Estimates for ideal, clean interfaces

Formula  Method  Remark  Result
I4/mcm Fe2B(211) on Pm-3m ErMg(100)  surrogate r2SCAN+rVV10  -  work per unit area to separate the interface into two free surfaces 3.29 J m-2
hexagonal Y5Si3(10-10)/cubic YAg(110)  surrogate r2SCAN+rVV10  -  work per unit area to separate the interface into two free surfaces 2.43 J m-2
cubic Co2MnGa(110)/hexagonal Zr5Al3C(10-10)  surrogate r2SCAN+rVV10  -  work per unit area to separate the interface into two free surfaces 3.69 J m-2
B-terminated MgB2(10−14)/Au(111) interface  surrogate r2SCAN+rVV10  this method has passed no lab check, and failed one on pairs that react  reversible work per unit area to separate the interface into two free surfaces 2.25 J m-2
cubic V3Sb(111)/trigonal PtTe2(0001)  surrogate r2SCAN+rVV10  -  work per unit area to separate the interface into two free surfaces 2.43 J m-2
rhombohedral B6P(01-12)/trigonal BaZnO2(0001)  surrogate r2SCAN+rVV10  -  work per unit area to separate the interface into two free surfaces 1.67 J m-2
Li2O(111)/AgMg(110) interface  surrogate r2SCAN+rVV10  this method failed a lab check: a work of adhesion's change between two substrates  reversible work per unit area to separate the interface into two free surfaces 0.55 J m-2
cubic TaRuSb(110)/cubic NaBr(100)  surrogate r2SCAN+rVV10  -  work per unit area to separate the interface into two free surfaces 0.54 J m-2
cubic NbRuSb(110)/tetragonal CuAlTe2(110)  surrogate r2SCAN+rVV10  -  work per unit area to separate the interface into two free surfaces 1.87 J m-2
P63/mmc Tm(0001) on Pmmn Cu3Al(021)  surrogate r2SCAN+rVV10  -  work per unit area to separate the interface into two free surfaces 3.2 J m-2
orthorhombic TiSi(001)/monoclinic SrGeO3(10-1)  surrogate r2SCAN+rVV10  this method failed a lab check: work of separation  work per unit area to separate the interface into two free surfaces 1.3 J m-2
hexagonal NdGa2(10-12)/cubic MgAg(111)  surrogate r2SCAN+rVV10  -  work per unit area to separate the interface into two free surfaces 2.07 J m-2